Estimated by a model fitted to DFT

Crystal & Theory & Remark & Work of separation [J m⁻²] \\
\hline
W(110) on ReB2(10−10) (rhenium diboride structure) & estimated r²SCAN+rVV10 & this method has passed no lab check, and failed one on pairs that react & 5.8 \\
cubic TaC(100) grown on cubic PbSe(100) & estimated r²SCAN+rVV10 & this method failed a lab check: work of separation & 1.1 \\
Pbcn W2C(111) on P-3m1 Sm2O2S(01-11) & estimated r²SCAN+rVV10 & this method failed a lab check: work of separation & 2 \\
rhombohedral KBrO$_{3}$(11$\bar{2}$0) grown on cubic KCl(100) & estimated r²SCAN+rVV10 & - & 0.2 \\
rhombohedral RbSmS$_{2}$(0001) grown on tetragonal BaWO$_{4}$(101) & estimated r²SCAN+rVV10 & - & 0.6 \\
cubic CaS(100) grown on rhombohedral RbYS$_{2}$(10$\bar{1}$1) & estimated r²SCAN+rVV10 & - & 0.3 \\
c-BN (111)B on RbLaS₂ (0001) & estimated r²SCAN+rVV10 & - & 0.3 \\
Pm-3m SrTiO3(100) on Fm-3m Cs2TeBr6(100) & estimated r²SCAN+rVV10 & - & 0.2 \\
Li(110) on CaF2(110) (fluorite structure) & estimated r²SCAN+rVV10 & this method failed a lab check: a work of adhesion's change between two substrates & 0.8 \\
c-BN(110) grown on cubic ZnSe$_{2}$(110) & estimated r²SCAN+rVV10 & - & 0.5 \\
L21 Co$_{2}$FeAl(110) grown on cubic InP(100) & estimated r²SCAN+rVV10 & this method failed a lab check: work of separation & 2.6 \\
CsCl-type NdCd(100) grown on FeB-type ZrGe(010) & estimated r²SCAN+rVV10 & - & 2.5 \\
Fm-3m Ag(111) on P4/nmm ZrS(001) & estimated r²SCAN+rVV10 & - & 0.9 \\
Fm-3m Pt(111) on F-43m ZnSe(110) & estimated r²SCAN+rVV10 & this method failed a lab check: work of separation & 1.7 \\
orthorhombic IrGe(001) grown on cubic ScSe(100) & estimated r²SCAN+rVV10 & - & 1.9 \\
L12 ScRh$_{3}$(110) grown on B20 PdGa(110) & estimated r²SCAN+rVV10 & - & 4.1 \\
rock-salt HoAs(100) grown on monoclinic Cu$_{2}$GeSe$_{3}$(010) & estimated r²SCAN+rVV10 & this method failed a lab check: work of separation & 1 \\
P6/mmm MgB2(10-11) on P2/c MgWO4(010) & estimated r²SCAN+rVV10 & this method failed a lab check: work of separation & 0.8 \\
tetragonal HfO$_{2}$(100) grown on orthorhombic MgGeN$_{2}$(010) & estimated r²SCAN+rVV10 & - & 2 \\
body-centered tetragonal In(110) grown on tetragonal Zr$_{3}$GeO$_{8}$(001) & estimated r²SCAN+rVV10 & this method failed a lab check: work of separation & 0.6 \\
CsCl-type HoHg(100) grown on cubic ZrB$_{12}$(100) & estimated r²SCAN+rVV10 & - & 3.9 \\
cubic Laves phase PrPt$_{2}$(110) grown on cubic CuBr(110) & estimated r²SCAN+rVV10 & this method failed a lab check: work of separation & 1.6 \\
orthorhombic SrSn(111) grown on tetragonal ZnSiAs$_{2}$(110) & estimated r²SCAN+rVV10 & this method failed a lab check: work of separation & 1.2 \\
β-ThCl$_{4}$(001) grown on cubic Xe(100) & estimated r²SCAN+rVV10 & - & 0.1 \\
Pnma LaYO3(001) on R-3m NaLuS2(10-14) & estimated r²SCAN+rVV10 & - & 1.1 \\
orthorhombic CaH$_{2}$(001) grown on chalcopyrite MgGeP$_{2}$(100) & estimated r²SCAN+rVV10 & - & 0.8 \\
Ir(111) on ReO3(110) (rhenium trioxide structure) & estimated r²SCAN+rVV10 & this method has passed no lab check, and failed one on pairs that react & 0.9 \\
Fm-3m NbN(100) on Pm-3m Ti3InN(100) & estimated r²SCAN+rVV10 & - & 2.9 \\
cubic SrTl(111) grown on tetragonal Ta$_{5}$Si$_{3}$(101) & estimated r²SCAN+rVV10 & - & 2.1 \\
tetragonal TiGa$_{3}$(112) grown on cubic ScPt$_{3}$(110) & estimated r²SCAN+rVV10 & - & 4 \\
orthorhombic AlGaN$_{2}$(010) [wurtzite (10-10)] grown on orthorhombic Ca$_{2}$Si(001) & estimated r²SCAN+rVV10 & - & 1.6 \\
Fm-3m Pd(100) on Pm-3m TiTc(111) & estimated r²SCAN+rVV10 & - & 4.9 \\